Estimates, from a fitted model

Columns: ML-estimated electronic dielectric constant; ML-estimated melting point [kelvins]; ML-estimated thermal conductivity [W m⁻¹ K⁻¹]; ML-estimated band-gap energy [eV]; ML-estimated Debye θ [K]
GdCuI3 is 5.2 960 0.56 2.5 135
BrCr is 5.3 1066 2.1 2.0 181
SmZnF5 is 2.3 1100 1.8 7.8 331
Mn2SnS6 is 8 1107 3.9 1.5 299
Hf0.322Sn0.598S (P-6m2, No. 187) is 10 1296 2.9 1.0 224
Fe0.25Al0.75F3 is 2.0 1101 5.3 5.1 567
CsP5Zn7 is 9 1396 1.8 1.2 305
Hf0.74Y0.26O1.9 is 4.2 2644 2.5 5.4 469
Na3TbH6 is 3.5 915 2.8 3.6 441
Gd2La3S15Ta3 is 9 1627 1.0 1.5 268
PbZr0.25Ti0.75O3 is 5.8 1397 1.6 3.8 306
Rb0.94K0.06I is 2.6 876 1.4 5.8 109
BBiGeO5 (Pnma, No. 62) is 4.1 1309 2.6 3.8 426
Na10Fe3F19 is 1.9 998 2.9 4.1 411
Cu3Eu3Pr3Se4Te6 is 10 1389 1.0 1.0 191
Sr2Zr0.7Ti0.3O4 is 4.1 2368 2.1 4.1 488
Nb2NiO5 is 5.6 1746 2.6 2.2 454
Cl11Cs7Cu2 is 2.7 736 0.61 2.2 132
AlAs2NaS5 is 5.4 747 1.2 2.4 235
Ge0.73Si0.27O2 is 2.8 1371 7.8 5.8 431
O3TbY is 3.9 2466 3.1 5.4 446
Cs0.9In0.1I is 3.2 828 0.55 4.7 114
BaCd2CoSb3 is 17 1051 0.8 0.28 201
CsO3 is 2.5 573 0.8 2.5 152